Within ML-r2SCAN+rVV10 with HSE06 band edges, NiSi (011) (Pnma)/LaCuOS (102) (P4/nmm) (remark: this method failed a lab check) is found to have an electron barrier of 1.54 eV.
Within ML-r2SCAN+rVV10 with HSE06 band edges, Bi (01-12) (R-3m)/SrMg2Bi2 (0001) (P-3m1) (remark: this method failed a lab check) is found to have an electron barrier of 0.87 eV.
Ag (111) (Fm-3m)/KNdTe2 (0001) (R-3m) was studied in ML-r2SCAN+rVV10 with HSE06 band edges (remark: this method failed a lab check; 4f levels left out), where its electron barrier equals 1.76 eV.
I4/m Ti5Te4(110) on P213 FeSi(110) was studied in ML-r2SCAN+rVV10 with HSE06 band edges (remark: this method failed a lab check), where its electron barrier equals 0.74 eV.
Within ML-r2SCAN+rVV10 with HSE06 band edges, NiAl (110) (Pm-3m)/RuTe2 (100) (Pa-3) (remark: this method failed a lab check) is found to have an electron barrier of -0.42 eV.
LaH2 (111) (Fm-3m)/CoSb3 (110) (Im-3) was studied in ML-r2SCAN+rVV10 with HSE06 band edges (remark: this method failed a lab check), where its electron barrier equals 0.62 eV.
Within ML-r2SCAN+rVV10 with HSE06 band edges, Fm-3m TiN(100) on Fm-3m KH(100) (remark: this method failed a lab check) is found to have an electron barrier of 0.78 eV.
MgAu (111) (Pm-3m)/Cu2CdGeTe4 (103) (I-42m), fit 2 was studied in ML-r2SCAN+rVV10 with HSE06 band edges (remark: this method failed a lab check), where its electron barrier equals 0.22 eV.
NbRh3 (100) (Pm-3m)/CuAlO2 (10-10) (P63/mmc) was studied in ML-r2SCAN+rVV10 with HSE06 band edges (remark: this method failed a lab check), where its electron barrier equals 1.57 eV.
Within ML-r2SCAN+rVV10 with HSE06 band edges, TaSb2 (10-1) (C2/m)/Au2O3 (110) (Fdd2) (remark: this method failed a lab check) is found to have an electron barrier of 1.14 eV.
Fm-3m CoSi2(110) on R-3 CaSnO3(10-14) was studied in ML-r2SCAN+rVV10 with HSE06 band edges (remark: this method failed a lab check), where its electron barrier equals 0.85 eV.
Within ML-r2SCAN+rVV10 with HSE06 band edges, I4/mcm Mo5Si3(100) on Pc Ag2ZnSiS4(010) (remark: this method failed a lab check) is found to have an electron barrier of 1.31 eV.
Within ML-r2SCAN+rVV10 with HSE06 band edges, Nb4O5 (201) (P42/nmc)/ScAlN2 (100) (Pmc21) [wurtzite (11-20)], fit 4 (remark: this method failed a lab check) is found to have an electron barrier of 1.75 eV.
Within ML-r2SCAN+rVV10 with HSE06 band edges, RuAl (100) (Pm-3m)/CdO (100) (Fm-3m) (remark: this method failed a lab check) is found to have an electron barrier of -1.02 eV.
Within ML-r2SCAN+rVV10 with HSE06 band edges, PaN (110) (Fm-3m)/BeS (100) (F-43m), fit 2 (remark: this method failed a lab check) is found to have an electron barrier of 1.28 eV.
Within ML-r2SCAN+rVV10 with HSE06 band edges, Pnma HfSi(001) on P-4m2 InGaSb2(100) [zincblende (110)] (remark: this method failed a lab check) is found to have an electron barrier of -0.05 eV.
Pm-3m ScPt3(100) on P-4m2 AlInAs2(001) [zincblende (100)] was studied in ML-r2SCAN+rVV10 with HSE06 band edges (remark: this method failed a lab check), where its electron barrier equals 0.69 eV.
Within ML-r2SCAN+rVV10 with HSE06 band edges, CrB4 (100) (Pnnm)/CaSe (100) (Fm-3m) (remark: this method failed a lab check) is found to have an electron barrier of 0.71 eV.
Within ML-r2SCAN+rVV10 with HSE06 band edges, I4/mmm NbGa3(001) on I4/mmm Ba2SnO4(001) (remark: this method failed a lab check) is found to have an electron barrier of 0.60 eV.
P-3m1 Ag2F(10-10) on P63/mmc InGaO3(0001) was studied in ML-r2SCAN+rVV10 with HSE06 band edges (remark: this method failed a lab check), where its electron barrier equals 0.53 eV.
In (101) (I4/mmm)/BaCO3 (100) (Pnma) was studied in ML-r2SCAN+rVV10 with HSE06 band edges (remark: this method failed a lab check), where its electron barrier equals 2.60 eV.
Within ML-r2SCAN+rVV10 with HSE06 band edges, I4/mcm W5Si3(110) on R-3m BaNiF6(11-20) (remark: this method failed a lab check) is found to have an electron barrier of 0.53 eV.
PdCu3 (100) (Pm-3m)/PbPo (100) (Fm-3m) was studied in ML-r2SCAN+rVV10 with HSE06 band edges (remark: this method failed a lab check), where its electron barrier equals -0.27 eV.
TiN (100) (Fm-3m)/La4Ti3O12 (0001) (R-3) was studied in ML-r2SCAN+rVV10 with HSE06 band edges (remark: this method failed a lab check), where its electron barrier equals 0.32 eV.